Rough figures, taken from calculations and perturbed at random

monoclinic HfO2 (space group P21/c), C at an O site next to an extra, interstitial Cu atom by approximate HSE06 (remark: the host may rearrange around C_O–Cu_i(+4); a level of C_O–Cu_i may be missing) -> pair binding energy (C_O(+3) + Cu_i(+1) → C_O–Cu_i(+4)) 0.15 eV
diamond-cubic Ge (space group Fd-3m), P substituting for Ge paired with an extra, interstitial H atom by approximate HSE06 -> binding energy (positive if they attract) (P_Ge(+1) + H_i(-1) → P_Ge–H_i(0)) 0.48 eV